Ge1 La1 P2 in #1
functional: ML-r2SCAN and r2SCAN+rVV10
static permittivity: 22

magnesium cadmium sulfide (Mg₂CdS₃) in #9, magnesium vacancy, in the growth limit that most favours this defect
functional: ML-r2SCAN+rVV10 with HSE06 band edges
remark: further charges may be stable
formation energy with Fermi level in mid gap: 2.2 eV

Na3YSc2Te6 in C2
functional: ML-r2SCAN+rVV10
mean electron mass: 0.7 electron masses

ordered ScRu₂Ga₀.₅Al₀.₅ (110) surface in #123
functional: ML-r²SCAN
work function: 4.2 eV

Ag2 Cu2 Ge3 Se4 Te6 Ti2 in #12
functional: ML-r2SCAN+rVV10
energy of formation: -0.4 eV per atom

lanthanum magnesium oxide (La₂Mg₃₆O₃₉) in #115, (112) slab, from the bulk band edges
functional: ML-HSE06
ionization potential: 4.9 eV

CaAg4Al8 in I4/mmm
functional: ML-r²SCAN
predicted band gap: 0.0 eV

tin monoselenide (SnSe) in #62, substitutional antimony impurity at the tin site
functional: ML-DD-RSH-CAM
remark: further charges may be stable
transition level above valence band (0/-1): 1.0 eV

amorphous Ga₄₆As₅₄ (at.%)
functional: ML-HSE06
remark: a learned potential made the glass
predicted gap without tail states: 2.0 eV

Zn8Te7S in F-43m, N on Te's site
functional: ML-HSE06
remark: further charges may be stable
transition level above valence band (0/-1): 0.1 eV

I4/mcm RbN₃(100) covered by F4̄3m AlP(111)A
functional: ML-r2SCAN+rVV10 with HSE06 band edges
valence offset (film less substrate): 2.3 eV

Ca₃Ni₂Pt₈ intermetallic in #65
functional: ML-r²SCAN
predicted band gap: 0.0 eV

BaPbO2 in R-3m, (10-14) surface
functional: ML-r²SCAN
ionization potential: 3.8 eV

C2/m TiO(001) on I41/a BaWO4(001)
functional: ML-r2SCAN+rVV10
remark: this method failed a lab check
work of separation: 1.5 J/m²

Ga₂AsSb(001) contacted by ErSi
functional: ML-r²SCAN
interface energy: -0.1 J/m²

AlAs/In0.1875Al0.8125As0.4375Sb0.5625 on GaSb(001)
functional: ML-HSE06 + SOC
remark: this method failed a lab check
hole barrier from the first layer into the second: -0.3 eV

F4 La2 S1 in #166
functional: ML-r²SCAN
shear modulus: 46 GPa

amorphous (SiO₂)₀.₈₈(SrO)₀.₁₂
functional: ML-HSE06
remark: a learned potential made the glass
predicted gap with tail states: 5.5 eV

amorphous (Al₂O₃)₀.₃₇₄(P₂O₅)₀.₂₅₂(SiO₂)₀.₃₇₄
functional: ML-r2SCAN+rVV10
remark: a learned potential made the glass
Young's modulus: 75 GPa

Al2 Ga3 S3 Sb3 in #147
functional: ML-r²SCAN
electronic permittivity: 9

SrHf0.5Ti0.5O3/LaScO3 on SrTiO3(001)
functional: an ML model of a dielectric-dependent hybrid + SOC
remark: this method failed a lab check
electron barrier from the first layer into the second: 1.7 eV

titanium (Ti) in #194, dilute-limit Al incorporation
functional: ML-r²SCAN
heat of solution from its element: -1.0 eV

calcium protactinium selenide (CaPa₂Se₆) in #12
functional: ML-HSE06
electronic permittivity: 6.5

As1 C4 Hf2 S3 V6 in #63
functional: ML-PBEsol + SOC
resistivity at 300 K: 68 μΩ cm

ZrTe₂ contact to 1L GaS
functional: ML-r2SCAN+rVV10 with HSE06 band edges
remark: this method failed a lab check
electron barrier: 1.4 eV

film of In(101) on rutile-structured GeO₂(100)
functional: ML-r2SCAN+rVV10
remark: this method failed a lab check
work of separation: 0.5 J/m²

ZrSnGe in P4/nmm, (001) surface
functional: ML-r²SCAN
surface energy: 0.8 J/m²

amorphous Al63Si37 oxynitride with 44% N
functional: ML-r²SCAN
remark: a learned potential made the glass
static dielectric constant: 9

Cu2 Hf6 Te16 Ti3 Tl2 in #12
functional: ML-r2SCAN+rVV10
shear modulus: 22 GPa

P4̄m2 InGaAs₂(100) [zincblende (110)] covered by Cm AlGa₃N₄(010) [wurtzite (11-20)]
functional: ML-r2SCAN+rVV10 with HSE06 band edges
valence offset (film less substrate): -1.7 eV

Pm3̄m ScPt(110) deposited on Pnma GeS(001)
functional: ML-r2SCAN+rVV10
remark: this method failed a lab check
work of separation: 1.5 J/m²

As1 Ba1 O4 in #12, arsenic vacancy
functional: ML-HSE06
remark: further charges may be stable
transition level above valence band (+1/0): 1.9 eV